These calculated values have been blurred a little, so none is exact.

Density functional theory with approximate r²SCAN puts the energy on the substitutional site in the fourth atomic layer of Ge relative to the main interface site for silicon occupying the germanium site at the interface of GaAs grown on (110)-oriented germanium (2D concentration of 1.46×10¹⁴ atoms per cm²) at about 0.0 eV.
Method: approximate HSE; property: dopant energy on the Si lattice site in the second Si atomic layer from the interface, relative to the primary interface site; structure: Te substituting for Ge or Si at the Ge/Si(001) heterointerface (2D concentration of 1.69×10¹⁴ atoms per cm²); value: 0.05 eV.
For In₀.₂₅Ga₀.₇₅N on (0001) GaN with O substitution for N at the interface (2D concentration of 2.85×10¹⁴ atoms per cm²), the energy on the N site in the first atomic layer of In₀.₂₅Ga₀.₇₅N relative to the main interface site at the approximate r²SCAN level of theory is about 0.01 eV.
This section concerns Al₀.₂₅Ga₀.₇₅As on (001) GaAs with S substitution for As at the interface (2D concentration of 1.56×10¹⁴ atoms per cm²), whose site energy when replacing arsenic in the second atomic layer of GaAs, with the main interface site taken as zero in approximate r²SCAN is about 0.11 eV.
Result for the Si-on-Si₀.₇₅Ge₀.₂₅(001) heterojunction with B incorporated on an interfacial Ge or Si lattice site (2D concentration of 1.66×10¹⁴ atoms per cm²) (remark: the alloy is an ordered stand-in), approximate r²SCAN level, relative energy (Ge site in bulk-like Si₀.₇₅Ge₀.₂₅ vs. main interface site): about -0.01 eV.
Checked the approximate r²SCAN ΔE (substituting for Si in Si atomic layer 3, relative to the main interface site) for Zn substituting for Ge or Si at the Ge/Si(001) heterointerface (2D concentration of 1.69×10¹⁴ atoms per cm²) and got about 0.71 eV.
The energy on the As site in the eighth atomic layer of GaAs relative to the main interface site that approximate r²SCAN assigns to In₀.₂₅Ga₀.₇₅As on (001) GaAs with O substitution for As at the interface (2D concentration of 1.56×10¹⁴ atoms per cm²) is about 0.3 eV.
Here the relative energy (Ga site in bulk-like GaAs vs. main interface site) for magnesium substituted for aluminum or gallium at the interface between Al₀.₅Ga₀.₅As and the GaAs(001) substrate (2D concentration of 1.56×10¹⁴ atoms per cm²) is given by approximate HSE as about 0.0 eV.
